Estimates, from a fitted model

Keep in mind that the ML-estimated Debye temperature of CaSb is 270 K.
The ML-estimated Debye temperature of GaRb₃N₂ is close to 161 kelvins.